Estimates, from a fitted model

Columns: ML-estimated bulk modulus K [GPa]; ML-estimated hardness H [GPa]
PtLi2S2: 56, 2.46
PrCsO2: 72, 4.04
ZnSiTa2: 195, 11.8
CeNi2O4: 158, 8.9
CrMnB: 239, 14.4
Ti0.8V0.2: 105, 2.63
Mn2Tl2Se3O12: 38.0, 2.51
InRhNb: 171, 5.5